Machine-learning estimates, not calculations

Crystal  Space group  Case  Theory  Migration barrier [eV]
Al2O3  C2/m  Ge migration by the interstitial mechanism, θ-phase, charge -2  ML-estimated HSE06  1.03
rhombohedral LiTaO₃  R3c, #161  interstitial tin diffusion, rhombohedral, q=0  ML-r2SCAN  0.87
tetragonal ZrSiO₄  I4₁/amd, #141  interstitial platinum diffusion, zircon-type, q=+4  estimated r2SCAN  1.5
ZnSe  F-43m  Hf migration by the interstitial mechanism, zinc-blende, charge +2  ML-r2SCAN  1.26
rhombohedral LaAlO₃  R3̄c, #167  interstitial hafnium diffusion, rhombohedral, q=+4  surrogate r2SCAN  2.9
HfO2  Pca21  Br migration by the vacancy mechanism, polar orthorhombic, on O's site, paired with a vacancy of O, charge +1  ML-HSE06  3.06
hexagonal SiC  P6₃mc, #186  V(Si)-mediated Ta(Si) diffusion, 4H, q=0  ML-estimated r2SCAN  5
cubic MgO  Fm3̄m, #225  interstitial cobalt diffusion, rock-salt, q=+3  ML-estimated HSE06  0.92
hexagonal Si₃N₄  P6₃/m, #176  interstitial palladium diffusion, β-phase, q=+2  ML-predicted r2SCAN  0.37
ZnTe  F-43m  F migration by the vacancy mechanism, zinc-blende, on Te's site, paired with a vacancy of Te, charge +3  ML-r2SCAN  1.34
ZrO2  P42/nmc  Zn migration by the vacancy mechanism, tetragonal, on Zr's site, paired with a vacancy of Zr, charge -6  estimated r2SCAN  2.58
cubic Sc₂O₃  Ia3̄, #206  V(O)-mediated As(O) diffusion, bixbyite, q=-1  ML-predicted HSE06  3.19